Task: estimate the ML-r²SCAN+U result for V2O3Cl [Amm2, no. 38] (at a temperature of 300 K).
Answer: lattice thermal conductivity κ_pure of isotopically pure material 11.9 W/(m·K)

Task: estimate the ML-DFT-r2SCAN result for Pr4RbCs3Te16 [P4322, no. 95].
Answer: κ_L (avg., isotopically pure, 300 K, r2SCAN-BTE) 0.50 W/(m·K)

Q: What does ML-DFT-r2SCAN give for LiZn2InTe4 [I-4] (temperature: 300)?
A: The κ_L (avg., isotopically pure, 300 K, r2SCAN-BTE) is 7.3 W/(m·K).

Q: What does ML-DFT-r2SCAN give for K5SnSb2Au [R3, no. 146] (at a temperature of 300 K)?
A: The lattice thermal conductivity κ_pure of isotopically pure material is 0.40 W/(m·K).

Q: What does ML-DFT-r2SCAN give for RaZn3HgPt2O9 [C2/m] (at 300 K)?
A: The lattice thermal conductivity κ_pure of isotopically pure material is 5.6 W/(m·K).

Q: What does ML-DFT-r2SCAN give for AlZn2RbTe4 [I-4, no. 82] (temperature: 300)?
A: The κ_L (avg., isotopically pure, 300 K, r2SCAN-BTE) is 1.05 W/(m·K).

Task: estimate the ML-r²SCAN+rVV10 result for Ce7La7Na14Te3Se29 [P4/mnc, no. 128].
Answer: κ_L (avg., isotopically pure, 300 K, r2SCAN-BTE) 1.44 W/(m·K)

Task: estimate the ML-DFT-r2SCAN result for InBe2Si2N5 [Pna21, no. 33].
Answer: κ_L (avg., isotopically pure, 300 K, r2SCAN-BTE) 29.3 W/(m·K)

Q: What does ML-r²SCAN+rVV10 give for SnMgAg2Te2S2 [Fmm2, no. 42] (at a temperature of 300 K)?
A: The lattice thermal conductivity κ_pure of isotopically pure material is 0.76 W/(m·K).

Task: estimate the ML-DFT-r2SCAN result for ZrMgS3 [P21/m, no. 11] (at a temperature of 300 K).
Answer: lattice thermal conductivity κ_pure of isotopically pure material 3.8 W/(m·K)

Q: What does ML-r²SCAN+rVV10 give for AlHgSbTe [R3m, no. 160] (at a temperature of 300 K)?
A: The lattice thermal conductivity κ_pure of isotopically pure material is 1.80 W/(m·K).

Task: estimate the ML-DFT-r2SCAN result for BaGeN2 [Pm].
Answer: κ_L (avg., isotopically pure, 300 K, r2SCAN-BTE) 4.1 W/(m·K)

Q: What does ML-r²SCAN+rVV10 give for Co3F8 [P21/c, no. 14] (at a temperature of 300 K)?
A: The lattice thermal conductivity κ_pure of isotopically pure material is 3.7 W/(m·K).

Task: estimate the ML-DFT-r2SCAN result for Ba10Ta8Ti5Zn2O42 [Cc] (at 300 K).
Answer: lattice thermal conductivity κ_pure of isotopically pure material 2.12 W/(m·K)

Task: estimate the ML-DFT-r2SCAN result for AlNaGe2N4 [I-42m, no. 121] (temperature: 300).
Answer: κ_L (avg., isotopically pure, 300 K, r2SCAN-BTE) 56 W/(m·K)

Q: What does ML-r²SCAN+rVV10 give for BaSrGe2P4 [P-1]?
A: The κ_L (avg., isotopically pure, 300 K, r2SCAN-BTE) is 1.46 W/(m·K).

Q: What does ML-DFT-r2SCAN give for GaBeCuSe3 [Cm, no. 8] (at a temperature of 300 K)?
A: The lattice thermal conductivity κ_pure of isotopically pure material is 11.2 W/(m·K).

Task: estimate the ML-r²SCAN+rVV10 result for Y2BaTe2Se2 [P2/m, no. 10] (at a temperature of 300 K).
Answer: lattice thermal conductivity κ_pure of isotopically pure material 2.97 W/(m·K)

Task: estimate the ML-DFT-r2SCAN result for AcKONH [R3m, no. 160] (at a temperature of 300 K).
Answer: lattice thermal conductivity κ_pure of isotopically pure material 4.2 W/(m·K)

Task: estimate the ML-DFT-r2SCAN result for PbScSbS4 [Imma] (at 300 K).
Answer: lattice thermal conductivity κ_pure of isotopically pure material 1.59 W/(m·K)

Task: estimate the ML-r²SCAN+rVV10 result for MgHgTe2 [P21/m].
Answer: κ_L (avg., isotopically pure, 300 K, r2SCAN-BTE) 0.67 W/(m·K)

Q: What does ML-DFT-r2SCAN give for PaCa2Na3O6 [Cm, no. 8] (temperature: 300)?
A: The κ_L (avg., isotopically pure, 300 K, r2SCAN-BTE) is 3.7 W/(m·K).

Q: What does ML-r²SCAN+rVV10 give for RbCs2AsTe3 [C2/c, no. 15] (temperature: 300)?
A: The κ_L (avg., isotopically pure, 300 K, r2SCAN-BTE) is 0.261 W/(m·K).

Q: What does ML-r²SCAN+rVV10 give for ordered Mg0.2Zn0.8S [I-4m2, no. 119] (at a temperature of 300 K)?
A: The lattice thermal conductivity κ_pure of isotopically pure material is 19.7 W/(m·K).

Q: What does ML-DFT-r2SCAN give for Rb2HgH4 [P21/m] (at 300 K)?
A: The lattice thermal conductivity κ_pure of isotopically pure material is 0.86 W/(m·K).

Q: What does ML-DFT-r2SCAN give for VAu2LiTe4 [P-42c, no. 112]?
A: The κ_L (avg., isotopically pure, 300 K, r2SCAN-BTE) is 1.12 W/(m·K).

Q: What does ML-DFT-r2SCAN give for CrAgSrS3 [Cmcm, no. 63] (at a temperature of 300 K)?
A: The lattice thermal conductivity κ_pure of isotopically pure material is 1.71 W/(m·K).

Q: What does ML-DFT-r2SCAN give for Hf2ZnO5 [P63/mmc, no. 194] (temperature: 300)?
A: The κ_L (avg., isotopically pure, 300 K, r2SCAN-BTE) is 5.9 W/(m·K).

Task: estimate the ML-r²SCAN+rVV10 result for Ra3Ag2S4 [C2/m] (at 300 K).
Answer: lattice thermal conductivity κ_pure of isotopically pure material 0.95 W/(m·K)

Q: What does ML-r²SCAN+rVV10 give for TlCsSiS3 [C2/m, no. 12] (at a temperature of 300 K)?
A: The lattice thermal conductivity κ_pure of isotopically pure material is 0.48 W/(m·K).

Q: What does ML-r²SCAN+rVV10 give for AlNaTe2 [Fdd2, no. 43] (at a temperature of 300 K)?
A: The lattice thermal conductivity κ_pure of isotopically pure material is 0.59 W/(m·K).

Task: estimate the ML-DFT-r2SCAN result for Ba2MgCdS4 [P-1] (at 300 K).
Answer: lattice thermal conductivity κ_pure of isotopically pure material 1.06 W/(m·K)